According to ML-HSE06, the (0001) surface of Mn2TiS6 (space group P-3m1) (from the bulk band edges) has a valence band maximum below the vacuum level of 6.13 eV.
According to ML-HSE06, a (110)-oriented BiRbO2 surface (space group C2/c) (from the bulk band edges) has a valence band maximum below the vacuum level of 3.95 eV.
At the ML-r2SCAN+U level, the (10-12) surface of ScInMo2O8 (space group P-3m1) (from the bulk band edges) shows a valence band maximum below the vacuum level of 7.16 eV.
According to ML-r²SCAN, a (100)-oriented NiSeO4 surface (space group Pnma) (from the bulk band edges) has a valence band maximum below the vacuum level of 8.85 eV.
According to ML-r²SCAN, a (001)-oriented V16PtBi15O64 surface (space group I-4m2) (from the bulk band edges) has a valence band maximum below the vacuum level of 6.27 eV.
According to ML-r²SCAN, a (100)-oriented ZnS surface (space group P4_2/m) (from the bulk band edges) has a valence band maximum below the vacuum level of 6.44 eV.
According to ML-r²SCAN, a (010)-oriented Zr2La2SiO9 surface (space group C2/m) (from the bulk band edges) has a valence band maximum below the vacuum level of 6.63 eV.
At the ML-HSE06 level, the (11-3) surface of AgMg2GaTe4 (space group C2/m) (from the bulk band edges) shows a valence band maximum below the vacuum level of 5.63 eV.
According to ML-HSE06, a (0001)-oriented Ra6SiGe2Se12 surface (space group P-3m1) (from the bulk band edges) has a valence band maximum below the vacuum level of 4.93 eV.
According to ML-HSE06, a (1-20)-oriented Mg6H9ICl2O9 surface (space group P-1) (from the bulk band edges) has a valence band maximum below the vacuum level of 6.78 eV.
At the ML-HSE06 level, the (10-12) surface of Sr3Lu4O9 (space group R32) (from the bulk band edges) shows a valence band maximum below the vacuum level of 4.87 eV.
At the ML-r2SCAN+rVV10 level, the (001) surface of MnZn2P2 (space group P-4m2) (from the bulk band edges) shows a valence band maximum below the vacuum level of 4.57 eV.